Estimated by a model fitted to DFT

| formula | system | functional | remark | result |
|---|---|---|---|---|
| indium phosphide | B-for-In substitution paired with a F-for-P substitution | surrogate HSE06 | shallow levels aren't counted | E(0/2+) - E_VBM 0.98 eV |
| monoclinic hafnium oxide | F-for-O substitution paired with Co in an interstitial position | surrogate HSE06 | - | binding energy Eb ((F_O-Co_i)^2- from F_O^1- + Co_i^1-, > 0 is attractive) 0.86 eV |